crystal & space group & system & functional & remark & result \\
\hline
a-Si0.67P0.27Bi0.06O2.105 & - & - & ML-r2SCAN & a learned potential made the glass & DC dielectric constant 4.7 \\
orthorhombic Sr3Bi4Sb2O12 & Pna2_1 & - & ML-r2SCAN+rVV10 & - & K0 45 GPa \\
Be2InSn2N5 & R-3m & - & ML-r2SCAN & - & formation energy per atom -0.2 eV atom⁻¹ \\
Ga3SbAs2 & Imm2 & at 300 K & ML-r2SCAN+rVV10 & - & isotopically pure κph 25 W/m-K \\
trigonal Nd2Cd6S9 & P31m & vacancy-mediated sulfur self-diffusion, ion charge: -2, path: the easiest & ML-HSE06 on a learned potential's paths & - & migration barrier Em 1.1 eV \\
hexagonal ZnTiV2N2(10-11) surface & P6_3/mmc & - & ML-r2SCAN & - & vacuum work function 3.8 eV \\
tetragonal dimolybdenum nitride (001) on an α-Li2O(111) substrate & - & - & ML-r2SCAN+rVV10 with HSE06 band edges & this method failed a lab check & barrier height ΦBn 3.0 eV \\
BaHfN2 & P4/nmm & O on N's site & ML-HSE06 & further charges may be stable & (+1/0) defect level above the top of the valence band 2.3 eV \\
FrRb3ZnAg2SnTe6 & P21 & temperature: 300 & ML-r2SCAN+rVV10 & - & mean κ_lat at 300 K with no phonon–isotope scattering (r2SCAN phonon BTE) 0.25 W/m-K \\
bilayer Nb3Cl8 & - & - & ML-r2SCAN+rVV10 & this method failed a lab check & work of separation 0.23 J/m2 \\
rhombohedral Al3Zn2Fe4Ir9Pd3 & R3m & - & ML-r2SCAN & - & shear modulus 101 GPa \\
orthorhombic ZrSnSeS3 & Cmc2_1 & at 300 K & ML-r2SCAN+rVV10 & - & isotopically pure κph 5 W/m-K \\
rhombohedral HfV2Fe9(12-32) surface & R-3m & - & ML-r2SCAN & - & vacuum work function 4.1 eV \\
rhombohedral Li2VPO6 & R-3 & - & ML-r2SCAN & - & ion-clamped dielectric constant 5.2 \\
P63/mmc Hf2S(0001) on R-3m GeSb2Te4(0001) & - & - & ML-r2SCAN+rVV10 with HSE06 band edges & this method failed a lab check & barrier height ΦBn -0.1 eV \\
orthorhombic Ag2BaSnSe4(100) with an orthorhombic ZrPtGe(100) overlayer, coincidence cell 2 & - & - & ML-r2SCAN+rVV10 & this method failed a lab check & work of separation 2.2 J/m2 \\
CsKBa5Nb8O26 & Imm2 & - & ML-r2SCAN & - & formation energy per atom -3.1 eV atom⁻¹ \\
hexagonal ruthenium(10-11) with a tetragonal TaMoN(001) overlayer, coincidence cell 3 & - & - & ML-r2SCAN+rVV10 & this method failed a lab check & work of separation 3.4 J/m2 \\
strontium(111)/rock salt-structured zirconium carbide (001) interface & - & - & ML-r2SCAN+rVV10 & this method failed a lab check & work of separation 1.3 J/m2 \\
Ba4Sr9MnIn6Rh & P3m1 & - & ML-r2SCAN+rVV10 & - & formation energy per atom -0.3 eV atom⁻¹ \\
Zn2MnSe3 & P21/c & - & ML-r2SCAN and r2SCAN+rVV10 & - & ion-clamped dielectric constant 6.2 \\
orthorhombic ordered Mg0.5Zn0.5Se & Pmn2_1 & fluorine substituting for selenium (F(Se)) & an ML model of the study of a defect (r2SCAN+rVV10, against HSE06's band edges, with one trapped carrier's self-interaction removed) & further charges may be stable & E_form (mid-gap Fermi level, growth conditions favoring the defect) 1.2 eV \\
HfIr3/AlGaN2(000-1) & - & - & ML-r2SCAN with HSE06 band edges & this method failed a lab check & barrier height ΦBn 2.2 eV \\
In2PtCN2 & C2 & - & ML-r2SCAN & without LO-TO splitting & highest-frequency Γ mode without LO–TO splitting 1804 cm-1 \\
Pt3Ga/cadmium selenide (0001) & - & - & ML-r2SCAN with HSE06 band edges & this method failed a lab check & barrier height ΦBn 0.1 eV \\
SrLaTiN3 & P-42m & (110) surface & ML-r2SCAN & - & IP 3.2 eV \\
cubic iridium & Fm-3m & Co at infinite dilution & ML-r2SCAN & - & solution enthalpy referenced to the pure solute element 0.1 eV \\
Sc3RuC4/diamond(111) & - & - & ML-r2SCAN with HSE06 band edges & this method failed a lab check & barrier height ΦBn 4.3 eV \\
Gd3Si5 on α-Ga2O3(0001) & - & - & ML-r2SCAN & - & interface energy E_int -3.7 J/m2 \\
tetragonal MnIr(101) on a tetragonal AlInAs2(100) [zincblende (110)] substrate, coincidence cell 2 & - & - & ML-r2SCAN+rVV10 with HSE06 band edges & this method failed a lab check & barrier height ΦBn 0.4 eV \\
hexagonal zirconium(0001) on a zircon-type hafnium silicate (101) substrate & - & - & ML-r2SCAN+rVV10 with HSE06 band edges & this method failed a lab check & barrier height ΦBn 2.6 eV \\
Sc2B & I4/mcm & (100) surface & ML-r2SCAN & - & ΔE_ads(OH) at the r²SCAN level -2.9 eV \\